Approximate values: calculated results with some random noise added.

In this work, the interface segregation energy E_seg with respect to bulk Si for Se in place of Ge or Si at the interface of Si0.5Ge0.5 on Si(001) (0.84×10¹⁴ per cm²) (remark: the alloy is an ordered stand-in) at the approximate r²SCAN level is 0.0 eV.
For the Vac_Al–Vac_O complex in alpha-aluminum oxide (remark: v_Al can rearrange into a lower defect), the approximate HSE binding energy Eb (neutral pair from neutral constituents, isolated defects minus complex) is 7.91 eV.
In this work, the ε(-/2-) − Ev for the Hf_Al–Vac_Al complex in θ-aluminum oxide at the approximate r²SCAN level is about 1.58 eV.
At the approximate HSE level, the binding energy Eb ((Sc_Si–vanadium_Si)^0 from Sc_Si^- + vanadium_Si^+, isolated defects minus complex) for Sc on Si's site next to vanadium (V, which isn't a vacancy) on Si's site in 4H-SiC (P63mc) is 0.3 eV.
